Surrogate-model predictions

We ran ML-estimated DFT-HSE06 on Be on Al's site next to Sb on Al's site in alpha-Al2O3 (R-3c) (remark: shallow levels aren't counted) and found that its E(-/3-) - E_VBM is 7.33 eV.
We ran ML-predicted DFT-HSE06 on the Sn-Fe pair (Sn_{Hf}–Fe_{Hf}) in baddeleyite-type hafnium(IV) oxide (remark: shallow levels aren't counted) and found that its E(2+/+) - E_VBM is 0.06 eV.
We ran surrogate DFT-HSE06 on the P-B pair (P_{O}–B_{Si}) in α-quartz silicon(IV) oxide (No. 154) (remark: shallow levels aren't counted) and found that its E(2+/+) - E_VBM is 1.61 eV.
We ran surrogate DFT-HSE06 on C on Se's site next to P on Se's site in 2H-WSe2 (P63/mmc) (remark: shallow levels aren't counted) and found that its E(-/2-) - E_VBM is 1.05 eV.
When the Zn-C pair (Zn_{C}–C_{Si}) in 4H-carborundum is calculated with ML-DFT-HSE06 (remark: shallow levels aren't counted), the E(+/0) - E_VBM is 0.82 eV.
We ran estimated DFT-HSE06 on As on In's site next to Zr on In's site in zinc-blende InP (F-43m) (remark: shallow levels aren't counted) and found that its E(2+/+) - E_VBM is 0.49 eV.
We ran ML-predicted DFT-HSE06 on the In-Al pair (In_{Zr}–Al_{Zr}) in monoclinic zirconium(IV) oxide (No. 14) (remark: shallow levels aren't counted) and found that its E(0/2-) - E_VBM is 1.51 eV.
We ran ML-predicted DFT-HSE06 on the Sb-Li pair (Sb_{Mg}–Li_{Mg}) in periclase (magnesium monoxide) (remark: shallow levels aren't counted) and found that its E(+/0) - E_VBM is 3.35 eV.
When the Cu-C pair (Cu_{i}–C_{B}) in boron nitride (BN) (No. 216) is calculated with estimated DFT-HSE06 (remark: shallow levels aren't counted), the E(2+/+) - E_VBM is 3.2 eV.
When C on N's site next to K on Ga's site in wurtzite GaN (P63mc) is calculated with ML-estimated DFT-HSE06 (remark: shallow levels aren't counted), the E(-/2-) - E_VBM is 1.72 eV.
When the P-N pair (P_{In}–N_{O}) in bixbyite diindium trioxide is calculated with surrogate DFT-HSE06 (remark: shallow levels aren't counted), the E(5+/4+) - E_VBM is 0.9 eV.
When the As-P pair (As_{i}–P_{B}) in cubic boron monoarsenide (No. 216) is calculated with ML-predicted DFT-HSE06 (remark: shallow levels aren't counted), the E(+/0) - E_VBM is 1.44 eV.
We ran estimated DFT-HSE06 on the Cl-vacancy pair (Cl_{i}–V_{Ga}) in zinc-blende gallium monoarsenide (No. 216) (remark: shallow levels aren't counted) and found that its E(-/2-) - E_VBM is 0.54 eV.
When the Co-N pair (Co_{i}–N_{O}) in cubic yttrium sesquioxide is calculated with ML-estimated DFT-HSE06 (remark: shallow levels aren't counted), the E(2+/+) - E_VBM is 2.07 eV.
When the vacancy-Br pair (V_{Te}–Br_{Te}) in zinc-blende cadmium(II) telluride is calculated with ML-estimated DFT-HSE06 (remark: shallow levels aren't counted), the E(3+/+) - E_VBM is 0.81 eV.
When the Na-Cl pair (Na_{i}–Cl_{i}) in diamond cubic elemental silicon is calculated with ML-DFT-HSE06 (remark: shallow levels aren't counted), the E(2+/+) - E_VBM is 0.7 eV.